Neural-network predictions for possibly hypothetical materials (not first-principles results).

Calculations on Ti4SnBi [C2/m, No. 12] with ML-r2SCAN+rVV10 yield a ΔH_f (incl. SOC) of -0.24 eV atom⁻¹.